Surrogate-model predictions

* zinc-blende GaAs, missing As atom next to a Li_i interstitial: ML-HSE06 binding energy (positive if they attract) (v_As(-1) + Li_i(+1) + 2 e⁻ → v_As–Li_i(-2)) 0.98 eV
* wurtzite AlN, Fe_Al-S_N pair: estimated HSE06 binding energy at E_F = the conduction band's bottom 0.93 eV